Q: What does ML-r²SCAN give for Ni4Al14Y3La3 [C2/m]?
A: The solar absorptance αs (opaque) is 42 %.

Q: What does ML-r²SCAN give for O2AlBa [P2_1/m]?
A: The solar absorptance αs (opaque) is 70 %.

Q: What does ML-r2SCAN+rVV10 give for Ag2LaAs2 [Cmcm]?
A: The solar absorptance αs (opaque) is 48 %.

Q: What does ML-r²SCAN give for ZnAgCu2In2La2 [P-4m2]?
A: The solar absorptance αs (opaque) is 40 %.

Task: estimate the ML-r²SCAN result for Ag4Ni3O2 [Pm-3m].
Answer: solar absorptance αs (opaque) 52 %

Q: What does ML-r²SCAN give for Li14In3Pt3Rh2 [P-42c]?
A: The solar absorptance αs (opaque) is 33 %.

Q: What does ML-r²SCAN give for Hf3Zr4Ti16VC10N6 [R-3m]?
A: The solar absorptance αs (opaque) is 47 %.

Q: What does ML-r²SCAN give for ScSrSbS [P4/nmm]?
A: The solar absorptance αs (opaque) is 67 %.

Task: estimate the ML-r²SCAN result for Ga6Ca12Ge [Im-3].
Answer: solar absorptance αs (opaque) 44 %

Task: estimate the ML-r2SCAN+rVV10 result for NbFeNiAs [P4/mmm].
Answer: solar absorptance αs (opaque) 43 %

Task: estimate the ML-r²SCAN result for NdMn4Cr2Pd2 [Cmcm].
Answer: solar absorptance αs (opaque) 46 %

Task: estimate the ML-r²SCAN result for AuAg6Ge [P-6m2].
Answer: solar absorptance αs (opaque) 22 %

Q: What does ML-r²SCAN give for Cu2Pd6Mg [P4_2/mnm]?
A: The solar absorptance αs (opaque) is 34 %.

Q: What does ML-r²SCAN give for Ni2BaSi3 [P6/mmm]?
A: The solar absorptance αs (opaque) is 43 %.

Task: estimate the ML-r²SCAN result for Ru3Nb2La [P4/mmm].
Answer: solar absorptance αs (opaque) 40 %

Task: estimate the ML-r²SCAN result for Zn3Co5Pt3Rh5 [Pbam].
Answer: solar absorptance αs (opaque) 32 %